Estimates, from a fitted model

# ML-estimated bulk modulus B [GPa]; ML-estimated formation enthalpy [eV/atom]; ML-estimated thermal conductivity λ [W/(m K)]; ML-estimated Debye temperature [K]
V0.05AuS1.7Te0.3: 32.6, -0.06, 1.32, 160
Sc1.44Zr0.1F2.56: 74, -3.6, 2.58, 460
Ca13B6As12H8: 42.2, -0.78, 3.37, 310
SrMn2: 45.3, 0.09, 3.36, 240
ZnH: 49.4, 0.01, 7.0, 330
Mn9Al4Ni6O30: 171, -2.1, 4.54, 610
CeIn5Ni: 74, -0.40, 32.7, 230
ScBS3: 59, -1.3, 5.4, 380